Surrogate-model predictions (not first-principles results)

crystal; functional; remark; electron barrier [eV]
cubic HfN(100) contact to orthorhombic SrN6(113); ML-r2SCAN+rVV10 with HSE06 band edges; this method failed a lab check; 0.95